Surrogate-model predictions for known or invented materials (not simulated directly).

When monoclinic Ra3Ga12Ge3O25 in C2/c, #15 (T = 300 K) is calculated with ML-r²SCAN, the isotopically pure lattice thermal conductivity is 1.83 W m⁻¹ K⁻¹.